Estimates, from a fitted model

compound | ML-estimated Debye temperature θ_D [kelvin]
AgCaMg 250
trigonal Nb0.16Ti0.84Se2 (P-3m1, No. 164) 230
Co2GdGeP 350
CaFe4Tl 290
OFe2 360
rhombohedral B2CoO6Os (R-3, No. 148) 500
CeDySmVZr 170
AsH2LiO6P2 320
GeBMo 580
Bi2NdPt2 160
Pb0.3Sn0.41Se0.59S0.7 180
AuCu4Tm 270
F15O3SbTe3 200
Au7In16Na6 180
NaAl0.99Ga0.01Si (P4/nmm) 380
FOSm 390
Sr0.8455Y0.0445Ir4P12 420
TaNa7S6 270
Ba2Bi2Se5 190
CoRuBi3 150
cubic F (Im-3m, No. 229) 160
Na2S7Sb4 200
Cu4DyO8Sr2 370
LuPt 210
LiCu3Ru4O12 520
Cu2IrSc 340
Cl11H2P3 150
cubic Cr2O12Si3Sr3 (Ia-3d, No. 230) 630
CoFeHfIr 300
Ca4As7Pt8 220
Ge3Mn2 390
Zr5Ga2.6Ge0.4 340